These notes report only estimates from a machine-learned model of what the named methods would give, not calculations or measurements. Some random noise has been added.

The table lists the surrogate DFT-r2SCAN segregation energy per dopant atom for amorphous Sc0.9Al0.1O1.5 on silicon (100) with an interstitial scandium atom at the interface (remark: an idealized interface; a learned potential made the glass) as about -3.3 eV.
The interfacial segregation energy for substitutional zinc where HfGe (FeB type) meets silicon (111) (remark: an idealized interface), according to surrogate DFT-r2SCAN, is -2.35 eV.
In the case of interstitial scandium where ScGa2 (relaxed from COD 1523235) meets SiGe (100) (remark: an idealized interface), the interfacial dopant segregation energy from surrogate DFT-r2SCAN is -2.4 eV.
The table lists the surrogate DFT-r2SCAN segregation energy (best interface site versus semiconductor bulk, negative values favour pile-up) for an extra titanium atom between lattice sites at the tungsten (bcc)/silicon (111) interface (remark: an idealized interface) as -1.4 eV.
For reference, the surrogate DFT-r2SCAN solute segregation energy (energy with the dopant at its preferred interface site less that with it in the semiconductor) for copper at an interstitial site at the interface that silicon (100) forms with rhenium (hcp) (remark: an idealized interface) is -1.61 eV.
Q: What is the surrogate DFT-r2SCAN dopant segregation energy (best interface site relative to the semiconductor interior, negative if the interface is preferred) for an extra iron atom between lattice sites at the junction of amorphous Al2Mg2O5 and silicon (100) (remark: an idealized interface; a learned potential made the glass)? A: about 0.0 eV.
Within surrogate DFT-r2SCAN, the segregation energy per atom (most stable interface position minus a position inside the semiconductor) for one hydrogen atom in an interstitial position at the interface between Gd5Si3 and silicon (111) (remark: an idealized interface) comes to -1.47 eV.
